Approximate values: calculated results with some random noise added.

The valence band lineup (KNbO3 measured from La0.5Bi0.5Al0.25Sc0.75O3) that approximate dielectric-dependent hybrid with spin–orbit coupling assigns to a KNbO3/La0.5Bi0.5Al0.25Sc0.75O3 heterostructure, pseudomorphic on SrZr0.25Hf0.75O3(001) is about -0.50 eV.
The value we adopt for the approximate HSE06 with spin–orbit coupling valence band lineup (Hg0.375Cd0.625Te measured from In0.8125Ga0.1875Sb) of a HgxCd1−xTe (x = 0.375)/InxGa1−xSb (x = 0.8125) heterostructure, pseudomorphic on InSb(110) (remark: a layer has next to no gap) is about -0.50 eV.
Checked the approximate HSE06 with spin–orbit coupling valence band lineup (Si0.25Ge0.65625Sn0.09375 measured from Ge) for Si0.25Ge0.65625Sn0.09375/Ge on Ge(110) and got about -0.1 eV.
This section concerns a ZnSe1−xTex (x = 0.75)/MgS1−xTex (x = 0.625) heterostructure, pseudomorphic on GaSb(110), whose valence band lineup (ZnSe0.25Te0.75 measured from MgS0.375Te0.625) in approximate HSE06 with spin–orbit coupling is about 0.81 eV.
For reference, the approximate HSE06 with spin–orbit coupling valence band lineup (Zn0.125Mg0.875S0.875Se0.125 measured from Ge0.9375Sn0.0625) for Zn0.125Mg0.875S0.875Se0.125/Ge0.9375Sn0.0625 on GaAs(110) is about -3.2 eV.
Going by approximate HSE06 with spin–orbit coupling, the valence band lineup (In0.0625Ga0.9375Sb measured from In0.875Ga0.125As) for an InxGa1−xSb (x = 0.0625)/InxGa1−xAs (x = 0.875) heterostructure, pseudomorphic on InAs(001) should be 0.52 eV.
For a GaAs/In0.0625Al0.9375As0.75P0.25 heterostructure, pseudomorphic on GaAs(001), the approximate HSE06 with spin–orbit coupling valence band lineup (GaAs measured from In0.0625Al0.9375As0.75P0.25) is 0.6 eV.
Note that the approximate HSE06 with spin–orbit coupling valence band lineup (GaAs0.8125P0.1875 measured from GaAs0.9375P0.0625) for a GaAs1−xPx (x = 0.1875)/GaAs1−xPx (x = 0.0625) heterostructure, pseudomorphic on In0.25Al0.75P(001) is -0.1 eV.
The approximate HSE06 with spin–orbit coupling number for the valence band lineup (MgS measured from ZnS0.6875Te0.3125) of a MgS/ZnS1−xTex (x = 0.3125) heterostructure, pseudomorphic on GaAs(001) is about -1.89 eV.
The entry for In0.3125Al0.6875Sb/MgSe0.3125Te0.6875 on Zn0.5625Cd0.4375Te(110) records the approximate HSE06 with spin–orbit coupling valence band lineup (In0.3125Al0.6875Sb measured from MgSe0.3125Te0.6875) as 1.46 eV.
As for an AlAs1−xSbx (x = 0.8125)/GaSb heterostructure, pseudomorphic on GaSb(001), the valence band lineup (AlAs0.1875Sb0.8125 measured from GaSb) with approximate HSE06 with spin–orbit coupling comes out at -0.39 eV.
